Estimates, from a fitted model

Columns: ML-estimated electrical resistivity [μΩ·cm]; ML-estimated polycrystalline shear modulus [GPa]; ML-estimated elastic modulus [GPa]; ML-estimated linear thermal expansion coefficient [ppm/°C]
Fe2EuSi9, 204, 90, 221, 10.0
Ce3Sc0.05In0.95O0.87, 73, 35, 90, 13.1
Fe9TbSi4, 115, 90, 225, 11.4
FeSi0.1Ge0.9, 139, 73, 190, 15.3
RuIn, 19.1, 73, 187, 10.7
Cu12Sc6Ce3P11, 95, 59, 152, 12.9
IrInV [Pnma], 145, 66, 174, 9.4
InMgNd, 110, 35, 84, 14.3